Estimated by a model fitted to DFT

Nb(110) (Im-3m)/Pd3S(001) (Cmcm) / estimated r2SCAN+rVV10 / ideal work of separation (W_sep) 3.8 J m⁻²
ZrAl3(001) (I4/mmm)/NiSi2(111) (Fm-3m) / estimated r2SCAN+rVV10 / ideal work of separation (W_sep) 2.5 J m⁻²
Fe3O4(110) (Fd-3m)/V3B2(201) (P4/mbm) / estimated r2SCAN+rVV10 / ideal work of separation (W_sep) 3.4 J m⁻²
I4/mmm MoSi2(001) on Fm-3m NaCl(100) / estimated r2SCAN+rVV10 (remark: this method failed a lab check: work of separation) / ideal work of separation (W_sep) 0.4 J m⁻²